amorphous hafnium lanthanum strontium oxide (Hf0.47La0.45Sr0.08O1.695) / ML-r2SCAN meta-GGA (remark: a learned potential made the glass) / static dielectric constant: 21
amorphous silicon phosphorus boron oxide (Si0.46P0.38B0.16O2.11) / ML-r2SCAN meta-GGA (remark: a learned potential made the glass) / static dielectric constant: 4.2